## Zr48Zn8CoPt7 (Fmmm)
ML-r2SCAN results
imaginary part of the dielectric function at 633 nm: 24